Machine-learning estimates, not calculations

Crystal	Functional	Remark	Work of separation [J m-2]
PaIr3(110)/monoclinic HfO2(10-1)	ML-predicted r²SCAN+rVV10	this method failed a lab check: work of separation	1.9
PdHg(110)/K2PtCl6(110)	ML-predicted r²SCAN+rVV10	this method failed a lab check: work of separation	0.41
TaAs(103)/MoC(10-10)	ML-predicted r²SCAN+rVV10	-	2.35
tetragonal GeO2(101)/Na2S(111)	ML-predicted r²SCAN+rVV10	-	0.46
I41/amd WB(001) on I4/mcm Mo2B(101)	ML-predicted r²SCAN+rVV10	-	4.96
AlP(100)/Cu3VS4(100)	ML-predicted r²SCAN+rVV10	-	1.24
ErAuSn(110)/SmSF(001)	ML-predicted r²SCAN+rVV10	-	1.37
TmN(100)/AgCl(100)	ML-predicted r²SCAN+rVV10	-	0.92
Pm-3n Nb3Ge(111) on Pm-3n Mo3Ga(111)	ML-predicted r²SCAN+rVV10	-	5.19
P63/mmc Mg(10-11) on Fm-3m Co(100)	ML-predicted r²SCAN+rVV10	-	2.89
SrPd5(11-21)/Ge2ON2(010)	ML-predicted r²SCAN+rVV10	this method failed a lab check: work of separation	2.42
Pd4S(100)/Cu3TaSe4(110)	ML-predicted r²SCAN+rVV10	this method failed a lab check: work of separation	1.54
Ta(110)/ErSb(100)	ML-predicted r²SCAN+rVV10	-	2.5
GaP(100)/NaLuS2(10-14)	ML-predicted r²SCAN+rVV10	-	0.88
Re(0001)/CsHgF3(100)	ML-predicted r²SCAN+rVV10	this method failed a lab check: work of separation	2.14
Fm-3m CdF2(111) on P63/mmc Na3P(10-10)	ML-predicted r²SCAN+rVV10	-	0.92
SrPd5(10-10)/CoGe2(110)	ML-predicted r²SCAN+rVV10	-	3.67
P63/mmc ZrNi3(10-10) on P63/mmc Dy(0001)	ML-predicted r²SCAN+rVV10	-	3.7
FeAl6(001)/MnAl(001)	ML-predicted r²SCAN+rVV10	-	3.49
hexagonal CdS(11-20)/OsSb2(010)	ML-predicted r²SCAN+rVV10	-	0.65
NdSe(100)/FeAl6(001)	ML-predicted r²SCAN+rVV10	-	1.46
SrTl(111)/MoP(10-11)	ML-predicted r²SCAN+rVV10	-	2.04
Cu3Ge(100)/CaAg(010)	ML-predicted r²SCAN+rVV10	-	1.76
hexagonal GaN(11-20)/WS2(0001)	ML-predicted r²SCAN+rVV10	-	0.31